Formula  Symmetry  Theory  Result
CaMg4Te5(112)  I4/mmm, tetragonal  ML-DFT (r2SCAN)  ionization energy 4.99 eV
Mg6Rh5In  Immm  ML-DFT (r2SCAN)  plasma frequency ω_p 4.34 eV